{"compound": "Ca2Na3OsTe6", "space_group": "C2/m", "method": "ML-r²SCAN shifted to the HSE06 gap", "threshold energy for direct absorption of 10 per micrometer [eV]": 1.23}
{"compound": "FeInO12P3W", "space_group": "Pm", "method": "ML-r²SCAN+U shifted to the HSE06 gap", "threshold energy for direct absorption of 10 per micrometer [eV]": 3.96}
{"compound": "Cs2I3MnO4Se", "space_group": "P21/c", "method": "ML-r²SCAN+U shifted to the HSE06 gap", "threshold energy for direct absorption of 10 per micrometer [eV]": 2.99}
{"compound": "F8Fe2Hg", "space_group": "C2/m", "method": "ML-r²SCAN+U+rVV10 shifted to the HSE06 gap", "threshold energy for direct absorption of 10 per micrometer [eV]": 5.12}
{"compound": "Ca(PbO3)F", "space_group": "C2", "method": "ML-r²SCAN shifted to the HSE06 gap", "threshold energy for direct absorption of 10 per micrometer [eV]": 3.01}
{"compound": "Cl10Er6Pt", "space_group": "P-1", "method": "ML-r²SCAN+rVV10 shifted to the HSE06 gap", "threshold energy for direct absorption of 10 per micrometer [eV]": 1.55}
{"compound": "CdF6MnNi", "space_group": "P42nm", "method": "ML-r²SCAN+U shifted to the HSE06 gap", "threshold energy for direct absorption of 10 per micrometer [eV]": 6.39}
{"compound": "BrClOSr2", "space_group": "C2/m", "method": "ML-r²SCAN+rVV10 shifted to the HSE06 gap", "threshold energy for direct absorption of 10 per micrometer [eV]": 6.13}
{"compound": "Na8OBr3I3", "space_group": "P4/mbm", "method": "ML-r²SCAN+rVV10 shifted to the HSE06 gap", "threshold energy for direct absorption of 10 per micrometer [eV]": 5.44}
{"compound": "BrLuSe", "space_group": "Pmmn", "method": "ML-r²SCAN+rVV10 shifted to the HSE06 gap", "threshold energy for direct absorption of 10 per micrometer [eV]": 4.03}
{"compound": "As6Ca18Cl9N2P", "space_group": "P-1", "method": "ML-r²SCAN+rVV10 shifted to the HSE06 gap", "threshold energy for direct absorption of 10 per micrometer [eV]": 2.82}
{"compound": "HO8Rb3Re2", "space_group": "C2/m", "method": "ML-r²SCAN shifted to the HSE06 gap", "threshold energy for direct absorption of 10 per micrometer [eV]": 5.87}
{"compound": "CaGaCuMo3SeO14", "space_group": "P-1", "method": "ML-r²SCAN shifted to the HSE06 gap", "threshold energy for direct absorption of 10 per micrometer [eV]": 3.13}
{"compound": "F18Ni7Sr2", "space_group": "P-1", "method": "ML-r²SCAN shifted to the HSE06 gap", "threshold energy for direct absorption of 10 per micrometer [eV]": 7.08}
{"compound": "MgZn3S4", "space_group": "R3m", "method": "ML-r²SCAN+rVV10 shifted to the HSE06 gap", "threshold energy for direct absorption of 10 per micrometer [eV]": 4.65}
{"compound": "CaK2Pb2S6", "space_group": "C2/m", "method": "ML-r²SCAN+rVV10 shifted to the HSE06 gap", "threshold energy for direct absorption of 10 per micrometer [eV]": 2.52}
{"compound": "KFe2Cl8", "space_group": "C2/m", "method": "ML-r²SCAN+U+rVV10 shifted to the HSE06 gap", "threshold energy for direct absorption of 10 per micrometer [eV]": 1.46}
{"compound": "Ag15Nb2S20V3", "space_group": "P-42m", "method": "ML-r²SCAN+rVV10 shifted to the HSE06 gap", "threshold energy for direct absorption of 10 per micrometer [eV]": 2.55}
{"compound": "Ge3O8Zn2", "space_group": "R-3m", "method": "ML-r²SCAN shifted to the HSE06 gap", "threshold energy for direct absorption of 10 per micrometer [eV]": 5.67}
{"compound": "Cr2LuNaO8", "space_group": "I-4m2", "method": "ML-r²SCAN shifted to the HSE06 gap", "threshold energy for direct absorption of 10 per micrometer [eV]": 4.00}
{"compound": "Se6Si2SnZr", "space_group": "R3", "method": "ML-r²SCAN+rVV10 shifted to the HSE06 gap", "threshold energy for direct absorption of 10 per micrometer [eV]": 2.17}
{"compound": "MgGaTaO5", "space_group": "C2/c", "method": "ML-r²SCAN shifted to the HSE06 gap", "threshold energy for direct absorption of 10 per micrometer [eV]": 5.93}
{"compound": "ordered Na0.75Li0.25PI1.5Br4.5", "space_group": "C2/c", "method": "ML-r²SCAN+U+rVV10 shifted to the HSE06 gap", "threshold energy for direct absorption of 10 per micrometer [eV]": 2.93}
{"compound": "CaO6PbTe", "space_group": "R-3c", "method": "ML-r²SCAN shifted to the HSE06 gap", "threshold energy for direct absorption of 10 per micrometer [eV]": 4.26}
{"compound": "RbNaAg2Se2", "space_group": "P-3m1", "method": "ML-r²SCAN+rVV10 shifted to the HSE06 gap", "threshold energy for direct absorption of 10 per micrometer [eV]": 2.39}
{"compound": "F6Fr2KY", "space_group": "Fm-3m", "method": "ML-r²SCAN shifted to the HSE06 gap", "threshold energy for direct absorption of 10 per micrometer [eV]": 9.33}
{"compound": "LiAlSiTe3O", "space_group": "P-1", "method": "ML-r²SCAN+rVV10 shifted to the HSE06 gap", "threshold energy for direct absorption of 10 per micrometer [eV]": 3.22}
{"compound": "O11Os2P2", "space_group": "Pnma", "method": "ML-r²SCAN shifted to the HSE06 gap", "threshold energy for direct absorption of 10 per micrometer [eV]": 1.99}
{"compound": "Cs2F12TlV3", "space_group": "P-1", "method": "ML-r²SCAN+U shifted to the HSE06 gap", "threshold energy for direct absorption of 10 per micrometer [eV]": 4.64}
{"compound": "Cs2F6NaV", "space_group": "C2/m", "method": "ML-r²SCAN+U shifted to the HSE06 gap", "threshold energy for direct absorption of 10 per micrometer [eV]": 7.44}
{"compound": "BiCaI6Sr3", "space_group": "P21/c", "method": "ML-r²SCAN+U shifted to the HSE06 gap", "threshold energy for direct absorption of 10 per micrometer [eV]": 2.00}
{"compound": "CuMoN4Sr2", "space_group": "P-62m", "method": "ML-r²SCAN shifted to the HSE06 gap", "threshold energy for direct absorption of 10 per micrometer [eV]": 1.89}